ML-r2SCAN+rVV10 with HSE06 band edges gives the FeSe2(010)/trigonal SiO2(01-11) interface a VBO (FeSe2 relative to SiO2) of 3.49 eV.
ML-r2SCAN+rVV10 with HSE06 band edges gives the LaBO3(100)/BaTi2O5(10-1) interface a VBO (LaBO3 relative to BaTi2O5) of -0.50 eV.
ML-r2SCAN+rVV10 with HSE06 band edges predicts that the BaSiF6(11-20)/La2Hf2O7(110) interface has a VBO (BaSiF6 relative to La2Hf2O7) of -3.48 eV.
ML-r2SCAN+rVV10 with HSE06 band edges predicts that the CeO2(110)/HfSiO4(101) interface has a VBO (CeO2 relative to HfSiO4) of -0.21 eV.
ML-r2SCAN+rVV10 with HSE06 band edges predicts that the Bi2Al4O9(010)/Zn2PN3(100) interface has a VBO (Bi2Al4O9 relative to Zn2PN3) of -1.31 eV.
ML-r2SCAN+rVV10 with HSE06 band edges predicts that the Bi2O2S(110)/WS2(0001) interface has a VBO (Bi2O2S relative to WS2) of 0.24 eV.
ML-r2SCAN+rVV10 with HSE06 band edges predicts that the MgTiO3(01-12)/AgCoO2(0001) interface has a VBO (MgTiO3 relative to AgCoO2) of -2.94 eV.
ML-r2SCAN+rVV10 with HSE06 band edges gives Pmc21 ScAlN2(010) [wurtzite (10-10)] on P3121 BiPO4(10-10) a VBO (ScAlN2 relative to BiPO4) of 1.76 eV.
ML-r2SCAN+rVV10 with HSE06 band edges gives the CuAlTe2(001)/NdSF(001) interface (remark: 4f levels left out) a VBO (CuAlTe2 relative to NdSF) of 1.04 eV.
ML-r2SCAN+rVV10 with HSE06 band edges predicts that the AlP(110)/Bi2In4S9(001) interface has a VBO (AlP relative to Bi2In4S9) of 0.44 eV.
ML-r2SCAN+rVV10 with HSE06 band edges gives the PdS(110)/CaMoO4(001) interface a VBO (PdS relative to CaMoO4) of 2.47 eV.
ML-r2SCAN+rVV10 with HSE06 band edges gives the RbO(001)/HoN(100) interface (remark: 4f levels left out) a VBO (RbO relative to HoN) of 0.36 eV.
ML-r2SCAN+rVV10 with HSE06 band edges predicts that the TiO2(101) [I4_1/amd]/AlInP2(001) [zincblende (100)] interface has a VBO (TiO2 relative to AlInP2) of -2.93 eV.
ML-r2SCAN+rVV10 with HSE06 band edges predicts that I4/m Ba2CaWO6(110) on Fd-3m ZnAl2O4(100) has a VBO (Ba2CaWO6 relative to ZnAl2O4) of 0.92 eV.
ML-r2SCAN+rVV10 with HSE06 band edges predicts that the BaS(100)/CuGaSe2(101) interface has a VBO (BaS relative to CuGaSe2) of -0.73 eV.
ML-r2SCAN+rVV10 with HSE06 band edges gives P21/c La2SiO5(100) on Pa-3 PtAs2(100) a VBO (La2SiO5 relative to PtAs2) of -2.54 eV.